a-Se-Sb-Te (35 at.% Sb and 13 at.% Te, balance Se) / ML-r2SCAN+rVV10 (remark: a learned potential made the glass) / Young's modulus E 20 GPa
a-As-Se (39 at.% Se, balance As) / an ML model of a learned potential / mass per unit volume 4.3 g/cm3
InP(100) with a NbAu2 overlayer / ML-r2SCAN meta-GGA / energy per unit interface area 0.9 J/m2
boron arsenide (space group P63mc), (10-10) surface / ML-r2SCAN meta-GGA / ionization potential (IP) 4.9 eV
strontium niobium technetium oxide Sr3Nb2Tc9O26 (space group P21/m), (0 0 1) surface, from the bulk band edges / ML-r2SCAN meta-GGA / ionization potential (IP) 5.3 eV
CaMg2Sb2(10-11) (P-3m1)/BaAgP(11-20) (P63/mmc) stack / ML-r2SCAN+rVV10 with HSE06 band edges / E_v(CaMg2Sb2) - E_v(BaAgP) -0.2 eV
Cu2GeO3 (space group Cmc21), (1 0 0) surface / ML-r2SCAN meta-GGA / ionization potential (IP) 5.1 eV
calcium titanate (space group R3c), Ti monovacancy (V_Ti), at the allowed chemical potentials that minimize its formation energy / ML-r2SCAN with HSE06 band edges (remark: further charges may be stable) / formation energy ΔE_f with the Fermi level at the center of the bandgap 3.4 eV
amorphous Ti0.6Mg0.4O1.37N0.15 on GaN / ML-r2SCAN with hybrid band edges (remark: a learned potential made the glass; this method failed a lab check) / electron injection barrier 0.7 eV
MgCu3Ni5 intermetallic (space group Imm2) / ML-r2SCAN, quasi-harmonic to first order / direction-averaged linear expansion coefficient α_L(300 K) computed with the r2SCAN functional 13 ×10⁻⁶ K⁻¹
hafnium tin oxide HfSn3O8 (space group P2/c), (1 0 0) surface / an ML model of the study of adsorption in HSE06+D4 (starting from r2SCAN's structures) / HSE06-D4 adsorption energy of H2O -1.3 eV
Cs2Cu3SbF11 (space group Cm) / ML-r2SCAN+U / heat of formation -2.3 eV/atom
magnesium mercury zinc selenide Mg2HgZnSe4 (space group I-42m), Li substituting for Zn (Li_Zn) / ML-r2SCAN+rVV10 with HSE06 band edges (remark: further charges may be stable) / charge-state transition level (+/0) referenced to the VBM 0.3 eV
Zn2YGaO5 (space group P63/mmc), (10-10) surface / ML-r2SCAN meta-GGA / adsorption energy E_ads of O at the r2SCAN level 2.8 eV
K3PrBi2 intermetallic (space group P-3m1), (10-10) surface / ML-r2SCAN meta-GGA / surface formation energy 0.3 J/m2
MnIrSi2 (space group Fm-3m), (210) surface / ML-BEEF-vdW, on RPBE's structures / ΔE_ads of O* (DFT, BEEF-vdW) -0.5 eV